{"formula": "Ru", "sg": "Fm-3m", "case": "dilute Si solute", "xc": "ML-r²SCAN", "solution energy E_sol (elemental solute reference) [eV]": -0.69}
{"formula": "cubic LaAlO3(110)/MoSe2(0001)", "xc": "ML-r²SCAN+rVV10 with HSE06 band edges", "valence-band edge of the film above that of the substrate [eV]": -2.09}
{"formula": "Pu8MoW3O24", "sg": "Cmcm", "xc": "ML-r²SCANh", "static relative permittivity": 25.0}
{"formula": "Hf4Ga3Cu", "sg": "Pbam", "xc": "ML-r²SCAN", "plasma frequency [eV]": 3.17}
{"formula": "K5CuI4", "sg": "I4/mmm", "xc": "ML-r²SCAN+rVV10", "mh [m₀]": 2.70}
{"formula": "K2BaThTe4", "sg": "P2/m", "xc": "ML-r²SCAN+rVV10", "mh [m₀]": 0.99}
{"formula": "Li4MnH5 (310) surface", "sg": "I4/m", "xc": "ML-r²SCAN", "surface energy σ [J m⁻²]": 0.55}
{"formula": "Li4BaBe2Ge2N6", "sg": "P212121", "xc": "ML-r²SCAN", "modulus of elasticity in shear [GPa]": 78}
{"formula": "aluminium thiophosphate", "sg": "P-42c", "case": "Si on the Al site", "xc": "ML-r²SCAN+rVV10 with HSE06 band edges", "remark": "further charges may be stable", "(−/0) thermodynamic transition level above the valence band edge [eV]": 2.89}
{"formula": "HfRh3 on CdTe(110)", "xc": "ML-r²SCAN", "interface energy E_int [J m⁻²]": 0.82}
{"formula": "interface of In0.25Al0.375Ga0.375Sb with InAs0.25P0.75 on InP(001)", "xc": "ML-HSE06 with spin–orbit coupling", "remark": "this method failed a lab check", "valence-band edge of the first layer above that of the second layer [eV]": 1.09}
{"formula": "C14H14CdN2O5", "sg": "P-1", "xc": "ML-r²SCAN+rVV10", "electron effective mass m* [m₀]": 8.1}